Approximate values from a learned model for possibly hypothetical materials:

Within ML-r²SCAN+rVV10, Ga3Al2N5 in No. 2 is found to have a formation energy from the elements of -1.06 eV/atom.
amorphous Ta0.9Ti0.1O2.45 on monolayer MoTe2 was studied in ML-r²SCAN with hybrid band edges (remark: a learned potential made the glass; this method failed a lab check), where its conduction-band offset ΔE_c (Ta0.9Ti0.1O2.45 relative to MoTe2) equals 0.38 eV.